Surrogate-model predictions

We ran ML-HSE06 on one Re atom in place of a host Si atom and Ti occupying one Si site side by side in 4H-SiC and found that its complex binding energy for total charge 0 is 0.31 eV.
When substitutional oxygen on the silicon sublattice beside substitutional aluminum on the silicon sublattice in quartz (SiO2) in P3221 is calculated with ML-predicted HSE06, the energy gain upon Al_Si(-1) + O_Si(-1) → Al_Si–O_Si(-2) is -0.11 eV.
When Te_i [+2] in AlAs in F-43m (zinc-blende) is calculated with estimated HSE06, the migration barrier is 1.43 eV.
When Ag on Ga's site next to Y on Ga's site in beta-Ga2O3 in C2/m is calculated with ML-estimated HSE06, the binding energy (positive if they attract) (Ag_Ga(+1) + Y_Ga(0) → Ag_Ga–Y_Ga(+1)) is 0.1 eV.
We ran ML-HSE06 on a nearest-neighbor pair of a Nb atom occupying an Al site and La on the Al site in α-Al2O3 and found that its binding energy (attraction positive) for La_Al(0) + Nb_Al(-2) → La_Al–Nb_Al(-2) is 0.73 eV.
When substitutional arsenic on the zirconium sublattice paired with yttrium in place of one zirconium atom in HfZrO4 in Pc (an ordered alloy) is calculated with estimated HSE06, the association energy for As_Zr(-1) + Y_Zr(-1) → As_Zr–Y_Zr(-2) is 0.01 eV.
We ran surrogate r2SCAN on Re(In) diffusing via V(In) [-4] in In2O3 (bixbyite) and found that its activation energy for migration is 2.57 eV.
When the first-neighbour pair formed by a vacancy on the O sublattice and C occupying one O site in alpha-quartz GeO2 in P3121 is calculated with estimated HSE06 (remark: shallow levels aren't counted), the transition level above valence band (-1/-2) is 4.71 eV.
When Mn replacing an Al atom beside a Ga atom occupying an Al site in wurtzite AlN is calculated with surrogate HSE06, the pair binding energy for a Fermi level at mid-gap is -0.04 eV.
When a missing Zn atom paired with interstitial Li in wurtzite ZnO is calculated with surrogate HSE06, the energy lowering upon pairing, v_Zn(0) + Li_i(+1) → v_Zn–Li_i(+1) is 1.16 eV.
When Al on Hf's site next to S on O's site in polar orthorhombic HfO2 is calculated with estimated HSE06, the association energy for Al_Hf(-1) + S_O(0) → Al_Hf–S_O(-1) is 1.08 eV.
When Ta migration by the vacancy mechanism in CdTe in F-43m (zinc-blende, on Cd's site, paired with a vacancy of Cd, charge -2) is calculated with estimated r2SCAN, the migration barrier is 1.58 eV.
We ran estimated HSE06 on the first-neighbour pair formed by the W-on-Zr substitution and a single F atom replacing O in baddeleyite (ZrO2) (remark: shallow levels aren't counted) and found that its depth of the +3/+2 level below the CBM is 2.47 eV.
We ran estimated HSE06 on the nearest-neighbour configuration of a single C atom replacing F and the O-on-F substitution in fluorite CaF2 (remark: shallow levels aren't counted) and found that its (+1/0) level measured from the valence band maximum is 5.05 eV.
We ran surrogate r2SCAN on the +3 state of interstitial Re atoms in Y3Al5O12 in Ia-3d (garnet) and found that its rate-limiting migration barrier is 1.5 eV.
When a gallium atom occupying a molybdenum site paired with a copper atom at an interstitial site in bulk 2H-MoS2 is calculated with surrogate HSE06 (remark: shallow levels aren't counted), the -1/-2 charge-state transition energy above the VBM is 0.68 eV.
When W_i with charge +1 in C in Fd-3m (diamond-cubic) is calculated with ML-predicted HSE06, the rate-limiting migration barrier is 3.77 eV.
We ran ML-estimated HSE06 on migration of the vanadium interstitial in anatase titania in No. 141 (+2 charge state) and found that its migration barrier is 1.42 eV.
We ran ML-estimated HSE06 on N atom at an interstitial site in the -1 charge state in SnO2 (rutile) and found that its migration enthalpy is 1.73 eV.
When Cu on Al's site next to interstitial H in rhombohedral LaAlO3 is calculated with surrogate HSE06, the energy lowering upon pairing, Cu_Al(0) + H_i(+1) → Cu_Al–H_i(+1) is 0.53 eV.
We ran ML-predicted HSE06 on the Si_B-W_B complex in BN in F-43m and found that its neutral binding energy is 1.96 eV.
We ran ML-estimated r2SCAN on the 0 state of diffusing Ru interstitials in zinc-blende ZnSe and found that its rate-limiting migration barrier is 0.88 eV.
We ran estimated r2SCAN on the +1 state of P_O with a neighbouring V_O in HfSiO4 (zircon-type) and found that its activation energy for migration is 2.61 eV.
We ran ML-estimated HSE06 on interstitial Cr next to interstitial N in diamond cubic Si and found that its neutral-state association energy is 2.17 eV.
We ran ML-HSE06 on a complex of F replacing a N atom and interstitial Li in wurtzite GaN and found that its binding energy of the pair in charge state +1 is 0.44 eV.
When the N_i defect with one B atom in place of a host Ga atom as its nearest neighbour in zinc-blende GaAs is calculated with estimated HSE06 (remark: shallow levels aren't counted), the transition level for +1/0 relative to the VBM is 0.25 eV.
When substitutional C on the Ge site adjacent to the Mn interstitial in α-Ge is calculated with estimated HSE06, the neutral binding energy is 0.36 eV.
When Sn on Mg's site next to Ti on Mg's site in rock-salt MgO is calculated with estimated HSE06 (remark: shallow levels aren't counted), the transition level above valence band (+2/+1) is 4.08 eV.
We ran ML-predicted HSE06 on Ge substituting for Zn as a nearest neighbour of a single S vacancy in zinc-blende ZnS (remark: shallow levels aren't counted) and found that its (+2/0) level measured from the valence band maximum is 1.65 eV.
We ran ML-predicted HSE06 on Ta migration by the vacancy mechanism in ZnTe in F-43m (zinc-blende, on Zn's site, paired with a vacancy of Zn, charge -1) and found that its migration enthalpy is 1.62 eV.